# Output of a DFT surrogate for materials that may not exist

Ca2CuIn (space group No. 123)
functional: ML-PBEsol + SOC
resistivity at 300 K: 19.4 μΩ cm

CaMn2Si2 (space group I4/mmm)
functional: ML-PBEsol
resistivity at 300 K: 75 μΩ cm

Sc5SbO5 (space group No. 12)
functional: ML-r2SCAN
resistivity at 300 K: 53 μΩ cm

Cr12FeRu3 (space group Fmm2)
functional: ML-PBEsol + SOC
resistivity at 300 K: 97 μΩ cm

CaAg2As2 (space group No. 160)
functional: ML-PBEsol + SOC
resistivity at 300 K: 44.5 μΩ cm

Mn8CoSn4Ru3 (space group C2/m)
functional: ML-PBEsol
resistivity at 300 K: 99 μΩ cm

Hf2Pd (space group No. 140)
functional: ML-r2SCAN
resistivity at 300 K: 103 μΩ cm

Pd5InSi (space group No. 123)
functional: ML-r2SCAN
resistivity at 300 K: 7.9 μΩ cm